Properties predicted by machine learning for real and hypothetical materials (not first-principles results):

RbO(011) on a CaCO3(10-11) substrate by ML-r2SCAN+rVV10 with HSE06 band edges -> valence offset (film less substrate) 3.14 eV
RbHoO2(0001) on a RbTbS2(10-11) substrate by ML-r2SCAN+rVV10 with HSE06 band edges (remark: 4f levels left out) -> valence offset (film less substrate) 1.44 eV
Nb2O5(100) on a ZnSe(111)B substrate, coincidence cell 2 by ML-r2SCAN+rVV10 with HSE06 band edges -> valence offset (film less substrate) -3.06 eV
trigonal Si3N4(10-10) on a MgH2(110) substrate, coincidence cell 2 by ML-r2SCAN+rVV10 with HSE06 band edges -> valence offset (film less substrate) 0.64 eV
triclinic HfZrO4(001) [baddeleyite (001)] on a Sr3SiO(010) substrate, coincidence cell 3 by ML-r2SCAN+rVV10 with HSE06 band edges -> valence offset (film less substrate) -4.72 eV
Ag2BaSnSe4(010) on a BaH2(100) substrate by ML-r2SCAN+rVV10 with HSE06 band edges -> valence offset (film less substrate) 1.74 eV
SrCN2(01-12) on a rhombohedral Ga2O3(0001) substrate by ML-r2SCAN+rVV10 with HSE06 band edges -> valence offset (film less substrate) 1.63 eV
CdO(100) on an InAs(110) substrate by ML-r2SCAN+rVV10 with HSE06 band edges -> valence offset (film less substrate) -1.29 eV
SrCl2(111) on an Au2O3(110) substrate, coincidence cell 2 by ML-r2SCAN+rVV10 with HSE06 band edges -> valence offset (film less substrate) -0.92 eV
Pbcn MgTe2O5(110) on Ama2 Sr2GeSe4(100) by ML-r2SCAN+rVV10 with HSE06 band edges -> valence offset (film less substrate) -0.21 eV
SnO(001) on a K2SnCl6(100) substrate, coincidence cell 2 by ML-r2SCAN+rVV10 with HSE06 band edges -> valence offset (film less substrate) 2.77 eV
AgYTe2(101) on a SnO2(100) substrate, coincidence cell 3 by ML-r2SCAN+rVV10 with HSE06 band edges -> valence offset (film less substrate) 3.22 eV